Machine-learning estimates, not calculations

ML-estimated r2SCAN+rVV10 run on tetragonal Ta2B(101) on a bct In(101) substrate finished: work of separation = 2.83 J/m²
ML-estimated r2SCAN+rVV10 run on monoclinic Lu2WO6(001) on a monoclinic Sr2B2O5(001) substrate finished: work of separation = 2.18 J/m²
ML-estimated r2SCAN+rVV10 run on TiSi2(111) (C54 structure) with an Y(0001) overlayer (remark: this method has passed no lab check, and failed one on pairs that react) finished: work of separation = 2.94 J/m²
ML-estimated r2SCAN+rVV10 run on cubic BaNbO3(110) on a cubic LaMg(100) substrate finished: work of separation = 1.66 J/m²
ML-estimated r2SCAN+rVV10 run on hexagonal Mg(0001) on a B2 LiTl(100) substrate finished: work of separation = 1.14 J/m²
ML-estimated r2SCAN+rVV10 run on hexagonal Ru(10-11) on a cubic ZrRh3(111) substrate finished: work of separation = 5.38 J/m²
ML-estimated r2SCAN+rVV10 run on P-Ti3AlC(100) on a cubic SnTe(100) substrate (remark: this method failed a lab check: work of separation) finished: work of separation = 1.83 J/m²
ML-estimated r2SCAN+rVV10 run on hexagonal NbN(10-10) on an orthorhombic Ni2Si(101) substrate finished: work of separation = 2.25 J/m²